ML-r2SCAN+rVV10 predicts that monoclinic Sc2Se2O(11-1) (C2/m, No. 12) has a surface energy σ of 0.61 J/m^2.

ML-r2SCAN+U gives triclinic LaSc2Co3Cl18 (P-1, No. 2) (remark: without LO-TO splitting) a highest phonon wavenumber at q = 0 (without LO–TO splitting) of 375 1/cm.

ML-r2SCAN with HSE06 band edges predicts that the ScPd–β-Ga2O3 (100) interface (remark: this method failed a lab check) has a Schottky barrier height for electrons of 0.05 eV.

ML-r2SCAN+rVV10 with HSE06 band edges gives O_As in triclinic Ba(AsF6)2 (P1, No. 1) (in the growth environment that most promotes this defect) (remark: further charges may be stable) a formation energy for EF in the middle of the band gap of 5.08 eV.